Surrogate-model predictions

cubic YPd3 (100) on top of rock-salt ThSe (100)
functional: surrogate r2SCAN+rVV10
work of separation per unit area: 2.83 J/m^2

fcc Al (110) on top of cubic CsPbBr3 (110)
functional: surrogate r2SCAN+rVV10
remark: this method failed a lab check: work of separation
work of separation per unit area: 0.43 J/m^2

F-43m TiNiSn(110) on F-43m CdSe(110)
functional: surrogate r2SCAN+rVV10
work of separation per unit area: 1.86 J/m^2

Mo2C (110) covered by Al (111)
functional: surrogate r2SCAN+rVV10
remark: this method has passed no lab check, and failed one on pairs that react
interface separation energy: 3.78 J/m^2

Cmcm ScGe2(010) on Pm-3m HoTl(111)
functional: surrogate r2SCAN+rVV10
work of separation per unit area: 2.25 J/m^2

VSi2 (0001) covered by Ir (111)
functional: surrogate r2SCAN+rVV10
remark: this method has passed no lab check, and failed one on pairs that react
interface separation energy: 5 J/m^2

cubic TiW (111) [bcc (111)] on top of B2 TbMg (110)
functional: surrogate r2SCAN+rVV10
work of separation per unit area: 2.99 J/m^2

cubic BaNbO3 (110) on top of hexagonal TiB2 (10-11)
functional: surrogate r2SCAN+rVV10
work of separation per unit area: 1.99 J/m^2

P-3m1 CaZn2P2(0001) on P3121 BaZnO2(10-10)
functional: surrogate r2SCAN+rVV10
work of separation per unit area: 1.1 J/m^2

Cmcm CaAg(001) on I41/a SrWO4(001)
functional: surrogate r2SCAN+rVV10
remark: this method failed a lab check: work of separation
work of separation per unit area: 0.87 J/m^2

P6/mmm YGa2(10-11) on I41/amd TiO2(112)
functional: surrogate r2SCAN+rVV10
remark: this method failed a lab check: work of separation
work of separation per unit area: 1.14 J/m^2

trigonal IrGe4 (10-11) on top of cubic HfN (100)
functional: surrogate r2SCAN+rVV10
work of separation per unit area: 2.19 J/m^2